Calculated results with some random noise added

HfO2 [No. 29], F_O-Sc_Hf complex by approximate HSE -> E_bind (energy cost of separating the pair) for F_O• + Sc_Hf′ ⇌ (F_O-Sc_Hf)× 0.66 eV